Rough figures, taken from calculations and perturbed at random.

In approximate HSE06, the binding energy (positive if they attract) (Fermi level at mid-gap) associated with an Al–Al defect pair (Al_Si–Al_Si) in α-quartz SiO2 (P3_221) is -1.48 eV.
Our approximate HSE06 estimate of the binding energy (positive if they attract) (Bi_Ge(+1) + v_Ge(-3) → Bi_Ge–v_Ge(-2)) for a vacancy–Bi defect pair (V_Ge–Bi_Ge) in Ge is 1.91 eV.
Density functional theory with approximate HSE06 puts the binding energy (positive if they attract) (F_O(+1) + N_O(+4) → F_O–N_O(+5)) for a N–F defect pair (N_O–F_O) in cubic Sc2O3 (Ia-3) (remark: the host may rearrange around F_O–N_O(+5)) at about -0.96 eV.
The value we adopt for the approximate r2SCAN binding energy (positive if they attract) (C_N(-1) + C_N(-1) → C_N–C_N(-2)) of C on N's site next to C on N's site in β-Si3N4 (P63/m) is about -0.56 eV.
For a S–C defect pair (S_O–C_O) in monoclinic HfO2 (remark: a level of C_O–S_O may be missing), the approximate HSE06 binding energy (positive if they attract) (C_O(-2) + S_O(0) → C_O–S_O(-2)) is about 0.26 eV.
According to approximate PBE0, the binding energy (positive if they attract) (La_Zr(0) + F_i(0) → La_Zr–F_i(0)) for a F–La defect pair (F_i–La_Zr) in monoclinic ZrO2 (remark: the host may rearrange around La_Zr–F_i(0); the host may rearrange around F_i(0); F_i can rearrange into a lower defect) equals about 2.24 eV.
In the approximate HSE06 description of a vacancy–B defect pair (V_C–B_Si) in 3C-SiC, the binding energy (positive if they attract) (Fermi level at the valence band's top) is 1.88 eV.
With the approximate r2SCAN functional, the binding energy (positive if they attract) (Be_B(-1) + O_N(+1) → Be_B–O_N(0)) for an O–Be defect pair (O_N–Be_B) in BN (F-43m) works out to 1.09 eV.
In the case of an Al–Al defect pair (Al_Si–Al_Si) in beta-SiC (remark: Al_Si(0) may not be converged), the binding energy (positive if they attract) (Al_Si(-1) + Al_Si(0) → Al_Si–Al_Si(-1)) from approximate HSE06 is about 0.38 eV.
Here the binding energy (positive if they attract) (Hf_La(+1) + O_i(0) → Hf_La–O_i(+1)) for an O–Hf defect pair (O_i–Hf_La) in hexagonal La2O3 is given by approximate PBE0 as about 0.12 eV.
The binding energy (positive if they attract) (P_Si(+1) + H_i(+1) → P_Si–H_i(+2)) that approximate PBE0 assigns to P on Si's site next to interstitial H in HfSiO4 (I41/amd) is -0.1 eV.
